Machine-learning estimates, not calculations

LuN(100) covered by YMg(100) by ML-estimated r2SCAN+rVV10 (remark: this method failed a lab check: work of separation) => work of separation 1.4 J/m²
I4/mcm Mo5Si3(110) on P-4m2 Si3Ge(112) [diamond structure (110)] by ML-estimated r2SCAN+rVV10 (remark: this method failed a lab check: work of separation) => work of separation 3.2 J/m²
MgAl<sub>2</sub>Se<sub>4</sub>(0001) covered by TlInS<sub>2</sub>(0001) by ML-estimated r2SCAN+rVV10 => work of separation 0.2 J/m²
YSF(10-10) covered by CoGa(110) by ML-estimated r2SCAN+rVV10 (remark: this method failed a lab check: work of separation) => work of separation 0.7 J/m²
Mo<sub>5</sub>Si<sub>3</sub>(100) covered by Er(10-11) by ML-estimated r2SCAN+rVV10 => work of separation 3.5 J/m²
TlAlF<sub>4</sub>(001) covered by Nb<sub>2</sub>C(100) by ML-estimated r2SCAN+rVV10 (remark: this method failed a lab check: work of separation) => work of separation 1 J/m²
AlP(100) covered by NdPt<sub>2</sub>(100) by ML-estimated r2SCAN+rVV10 (remark: this method failed a lab check: work of separation) => work of separation 3 J/m²
NiAl(110)/rutile-structured TiO<sub>2</sub>(101) by ML-estimated r2SCAN+rVV10 (remark: this method failed a lab check: a work of adhesion's change between two substrates) => work of separation 1.2 J/m²
Dy<sub>2</sub>O<sub>2</sub>Te(101) covered by IrGe(001) by ML-estimated r2SCAN+rVV10 (remark: this method failed a lab check: work of separation) => work of separation 1.3 J/m²
Cd(10-10) covered by Ti<sub>3</sub>B<sub>4</sub>(001) by ML-estimated r2SCAN+rVV10 => work of separation 2.4 J/m²
P4/mmm BaNb4O6(001) on Pm-3m SrHg(100) by ML-estimated r2SCAN+rVV10 => work of separation 1.5 J/m²
Pm-3m VRh3(111) on Fm-3m Ir(111) by ML-estimated r2SCAN+rVV10 => work of separation 5.9 J/m²